Calculated results with some random noise added

monoclinic HfO2 (P21/c), C on O's site next to La on Hf's site | approximate HSE (remark: the host may rearrange around C_O–La_Hf(+5); C_O–La_Hf(+5) may not be converged) | (3+/5+) CTL below the CBM: 3.89 eV
gallium nitride (GaN), In-vacancy pair (In_Ga–Va_N) | approximate HSE | (+/2+) CTL below the CBM: 2.82 eV